Surrogate-model predictions

Ga₂Se₃(010) (Cc) with a BaMoO₃(110) (Pm-3m) overlayer / ML-estimated r2SCAN+rVV10 (remark: this method failed a lab check: work of separation) / separation work: 1.1 J m⁻²
Pnma NiGe(101) on P-6m2 TaN(11-20) / ML-estimated r2SCAN+rVV10 / separation work: 3.2 J m⁻²
ScPt₃(100) (Pm-3m) with a ThRh₃(100) (Pm-3m) overlayer / ML-estimated r2SCAN+rVV10 / separation work: 5.4 J m⁻²
I4/mcm Ni2B(110) on P-3m1 SrMg2Sb2(0001) / ML-estimated r2SCAN+rVV10 (remark: this method failed a lab check: work of separation) / separation work: 2.5 J m⁻²
ZnSb(100) (Pbca) with a NaInSe₂(10-14) (R-3m) overlayer / ML-estimated r2SCAN+rVV10 / separation work: 0.3 J m⁻²
PdCu₃(100) (Pm-3m) with a K(110) (Im-3m) overlayer / ML-estimated r2SCAN+rVV10 / separation work: 1.2 J m⁻²
SrCuAs(11-20) (P6₃/mmc) with an AgScO₂(0001) (R-3m) overlayer / ML-estimated r2SCAN+rVV10 / separation work: 2.2 J m⁻²
Fm-3m Pd(100) on F-43m YPtSb(110) / ML-estimated r2SCAN+rVV10 (remark: this method failed a lab check: work of separation) / separation work: 3.1 J m⁻²
CoSn(10-10) (P6/mmm) with an In(001) (I4/mmm) overlayer / ML-estimated r2SCAN+rVV10 / separation work: 2.1 J m⁻²
W(110) (Im-3m) with a W₂C(101) (Pbcn) overlayer / ML-estimated r2SCAN+rVV10 / separation work: 5.2 J m⁻²
YSi(001) (Cmcm) with an YRh₂(110) (Fd-3m) overlayer / ML-estimated r2SCAN+rVV10 / separation work: 3.1 J m⁻²
AlInP₂(100) (P-4m2) [zincblende (110)] with a Mo(110) (Im-3m) overlayer / ML-estimated r2SCAN+rVV10 (remark: this method failed a lab check: work of separation) / separation work: 2.9 J m⁻²
CuAlS₂(110) (I-42d) with a CuS(0001) (P6₃/mmc) overlayer / ML-estimated r2SCAN+rVV10 (remark: this method failed a lab check: work of separation) / separation work: 0.8 J m⁻²
Cr₃C(001) (Pnma) with a NiGe(001) (Pnma) overlayer / ML-estimated r2SCAN+rVV10 / separation work: 4.7 J m⁻²
Ag₃Sn(100) (Pmmn) with a Zr(10-11) (P6₃/mmc) overlayer / ML-estimated r2SCAN+rVV10 / separation work: 2.7 J m⁻²
RbHoO₂(10-14) (R-3m) with an Y₂BiO₂(103) (I4/mmm) overlayer / ML-estimated r2SCAN+rVV10 (remark: this method failed a lab check: work of separation) / separation work: 0.9 J m⁻²
C2/c GdNbO4(110) on R-3m Ba3Nb2O8(01-12) / ML-estimated r2SCAN+rVV10 / separation work: 1.3 J m⁻²
Co(111) (Fm-3m) with a RhSi(111) (P2₁3) overlayer / ML-estimated r2SCAN+rVV10 / separation work: 3.7 J m⁻²
HfB₁₂(100) (Fm-3m) with a Cu₃Au(100) (Pm-3m) overlayer / ML-estimated r2SCAN+rVV10 / separation work: 3.8 J m⁻²
P3112 V6C5(0001) on P63/mmc WSe2(0001) / ML-estimated r2SCAN+rVV10 (remark: this method failed a lab check: work of separation) / separation work: 0.4 J m⁻²
Ta₆S(001) (C2/c) with a Nb₂Se(001) (C2/m) overlayer / ML-estimated r2SCAN+rVV10 / separation work: 2.8 J m⁻²
I4/mcm Ta2Si(101) on I-42d AgAlS2(110) / ML-estimated r2SCAN+rVV10 (remark: this method failed a lab check: work of separation) / separation work: 1.9 J m⁻²
TiAl₃(001) (I4/mmm) with an Ag(100) (Fm-3m) overlayer / ML-estimated r2SCAN+rVV10 / separation work: 2.6 J m⁻²
Fm-3m CoSi2(111) on I4/mmm Gd2BiO2(001) / ML-estimated r2SCAN+rVV10 / separation work: 2.4 J m⁻²
Fm-3m NbC(100) on R3m BaTiO3(11-20) / ML-estimated r2SCAN+rVV10 (remark: this method failed a lab check: work of separation) / separation work: 1 J m⁻²
Fd-3m LaRh2(100) on P42/mnm IrO2(100) / ML-estimated r2SCAN+rVV10 / separation work: 4.4 J m⁻²
interface between Pb(111) and Ta-terminated Ta₂N(0001) (ε-Fe2N type) / ML-estimated r2SCAN+rVV10 (remark: this method has passed no lab check, and failed one on pairs that react) / ideal work of separation (W_sep): 2.7 J m⁻²
Ba₃As₁₄(010) (P2₁/c) with a RbHoSe₂(10-11) (R-3m) overlayer / ML-estimated r2SCAN+rVV10 / separation work: 0.5 J m⁻²
Li₃Sb(111) (Fm-3m) with a LaCd(111) (Pm-3m) overlayer / ML-estimated r2SCAN+rVV10 (remark: this method failed a lab check: work of separation) / separation work: 1 J m⁻²
Ti₃AlC(100) (Pm-3m) with a Ca(100) (Fm-3m) overlayer / ML-estimated r2SCAN+rVV10 / separation work: 1.5 J m⁻²
Ag₂F(01-11) (P-3m1) with a TiRu(100) (Pm-3m) overlayer / ML-estimated r2SCAN+rVV10 / separation work: 3.4 J m⁻²
ZnCl₂(010) (Pna2₁) with a TmNiSb(110) (F-43m) overlayer / ML-estimated r2SCAN+rVV10 / separation work: 1.3 J m⁻²